{"formula": "Ibam SiS2(010) on Cmc21 Bi2SiO5(100)", "xc": "ML-r²SCAN+rVV10", "remark": "this method failed a lab check", "interfacial work of separation [J m-2]": 0.29}
{"formula": "WMg2Ca", "sg": "#225", "case": "(311) facet", "xc": "ML-r2SCAN", "WF [eV]": 2.97}
{"formula": "Fe2CsLiSe4", "sg": "#7", "xc": "ML-r2SCAN", "predicted energy band gap [eV]": 1.06}
{"formula": "CdMgSeS", "sg": "#29", "case": "sulfur monovacancy", "xc": "ML-r²SCAN with HSE06 band edges", "remark": "further charges may be stable", "(−1/0) thermodynamic transition level above the valence band edge [eV]": 2.98}
{"formula": "GaIn3Si3TeSe4", "sg": "#3", "xc": "ML-r2SCAN", "isotopically pure average lattice thermal conductivity at 300 K (r2SCAN, BTE) [W/(m K)]": 5.0}
{"formula": "Mg2Ni3Ga", "sg": "P63/mmc", "xc": "ML-r2SCAN", "plasma energy [eV]": 4.16}
{"formula": "Pt3Gd8Se4S", "sg": "#166", "xc": "ML-HSE06", "predicted energy band gap [eV]": 0.00}
{"formula": "ZrC", "sg": "#225", "case": "(100) facet", "xc": "ML-r2SCAN", "r²SCAN adsorption energy of OH [eV]": -0.27}
{"formula": "stannite CdCu2GeS4", "case": "Cu(i) diffusion, ion charge: 1, path: the easiest", "xc": "ML-r²SCAN on a learned potential's paths", "E_m [eV]": 0.23}
{"formula": "In0.75Ga0.25As0.625Sb0.375/Al0.3125Ga0.6875Sb heterojunction, strained to In0.25Ga0.75Sb (001)", "xc": "ML-HSE06+SOC", "remark": "this method failed a lab check", "barrier height for electrons going from the first layer to the second layer [eV]": 0.91}
{"formula": "AlZn2AgS4", "sg": "#121", "case": "lithium atom occupying a zinc lattice site", "xc": "ML-r²SCAN with HSE06 band edges", "remark": "further charges may be stable", "(0/+1) thermodynamic transition level above the valence band edge [eV]": 0.20}
{"formula": "HfZrZn2", "sg": "R-3m", "case": "neutral Zn vacancy, Zn-rich", "xc": "ML-r2SCAN", "ΔE_f [eV]": 1.87}
{"formula": "Ru2RaO6", "sg": "#193", "xc": "ML-r²SCAN and HSE06", "ε(0)": 15.9}
{"formula": "Sr5As3H", "sg": "#193", "xc": "ML-r²SCAN+rVV10", "predicted energy band gap [eV]": 1.01}
{"formula": "ZnTa3Ge2B2Te2", "sg": "#87", "xc": "ML-r2SCAN", "resistivity ρ at 300 K [uOhm cm]": 38.5}
{"formula": "ZnCdTe2", "sg": "#8", "case": "aluminum atom occupying a zinc lattice site, defect formation energy minimized over growth conditions", "xc": "ML-r²SCAN+rVV10 with HSE06 band edges", "remark": "further charges may be stable", "E_form (E_F at midgap) [eV]": 0.08}